Rough figures, taken from calculations and perturbed at random.

As for the gold-gallium pair (AuSi–GaSi) in c-silicon, the transition level below conduction band (0/-1) with approximate HSE06 comes out at 0.55 eV.
Within approximate r2SCAN, the metastable transition level above valence band (-2/-3) for Mg on Ti's site next to Mg on Ti's site in anatase TiO2 (I41/amd) comes to about 0.7 eV.
Density functional theory with approximate r2SCAN+rVV10 puts the work of separation for the LiPb(01-12)/Co2FeAl(110) interface at 1.3 J/m².
Within the approximate HSE06 approximation, the migration barrier (in all three dimensions) for Mn_i migration in tetragonal strontium titanate (I4/mcm, No. 140, q = +2, unpaired electrons: 3) (remark: If the spin changes on the way, to 5 unpaired electrons, the barrier in r2SCAN in the smaller cell could be as low as 1.53 eV) takes the value 2.1 eV.
With the approximate r2SCAN+rVV10 with HSE06 band edges functional, the hole barrier from the lower sheet into the upper for 1L-HfNI/1L-SnSe (remark: this method failed a lab check: barrier for holes) works out to about 0.19 eV.
The table lists the approximate r2SCAN partition energy (inside Ge less inside Si) for interstitial hydrogen at the interface of germanium grown on (111)-oriented silicon (1.95×10¹⁴/cm²) as 0.07 eV.
The approximate dielectric-dependent hybrid+SOC result for the electron barrier from the first layer into the second of the junction between LaLu0.75Al0.25O3 and LaSc0.5Ga0.5O3, (001) orientation, at the in-plane lattice constant of LaGa0.5Sc0.5O3 (remark: this method failed a lab check: barrier for electrons) is -0.35 eV.
Based on approximate HSE06, the binding energy (positive if they attract) (between neutral defects) for the chlorine-nitrogen pair (ClTe–NTe) in zinc-blende ZnTe is estimated at 3.2 eV.
Here the binding energy (positive if they attract) (between neutral defects) for the nitrogen-vacancy pair (NO–VO) in cubic indium oxide is given by approximate HSE06 as about 2.03 eV.
